{"compound": "amorphous 55.6SiO2-19.8In2O3-21MgO-3.7La2O3 (mol%)", "method": "ML-r2SCAN+rVV10", "remark": "a learned potential made the glass", "mass per unit volume [g/cc]": 4.27}
{"compound": "PdSe2 monolayer in contact with Pd(100)", "method": "ML-r2SCAN+rVV10 with HSE06 band edges", "remark": "this method failed a lab check", "Schottky barrier Φ_n [eV]": 0.98}
{"compound": "KNbO3/LaAl0.75Lu0.25O3 heterostructure, (001) orientation, at the in-plane lattice constant of Sr0.5Pb0.5Zr0.25Sn0.75O3", "method": "an ML model of a dielectric-dependent hybrid + spin-orbit coupling", "remark": "this method failed a lab check", "hole barrier from KNbO3 into LaAl0.75Lu0.25O3 [eV]": 0.02}
{"compound": "As1 Au2 Bi3 S7", "space_group": "P-1", "method": "ML-r2SCAN+rVV10", "static dielectric constant ε_0": 29.3}
{"compound": "Fe1 Ga1 La3 O7", "space_group": "P63", "system": "at 300 kelvin", "method": "ML-DFT-r2SCAN", "phonon thermal conductivity of the isotopically pure crystal [W/(m K)]": 1.75}
{"compound": "RbCdVCl6", "space_group": "C2", "method": "ML-r2SCAN+U+rVV10", "estimated bandgap energy [eV]": 1.59}
{"compound": "Fe3 Sn2 Zr1", "space_group": "Pmmn", "system": "(110) surface", "method": "ML-DFT-r2SCAN", "specific surface energy [J/m²]": 1.26}
{"compound": "Hf1 N4 Nb1 O1 Ta1", "space_group": "Cmc21", "method": "ML-DFT-r2SCAN", "hole effective mass [m0]": 1.28}
{"compound": "Cs2Ti6O4Cl2·2H2O", "space_group": "P21/c", "method": "ML-r2SCAN+rVV10", "remark": "without LO-TO splitting", "highest optical phonon frequency at Γ [cm-1]": 1790}
{"compound": "Cr1 Mo1 Si4", "space_group": "Cmmm", "method": "ML-DFT-r2SCAN", "modulus of rigidity [GPa]": 184}
{"compound": "Nb1 Se3 Tl2", "space_group": "P-1", "method": "ML-r2SCAN+rVV10", "average electron effective mass [m0]": 1.21}
{"compound": "magnesium metagermanate", "space_group": "P21/c", "system": "Ge–O antisite pair, charge: 0", "method": "ML-DFT-r2SCAN", "formation energy of a close antisite pair [eV]": 8.99}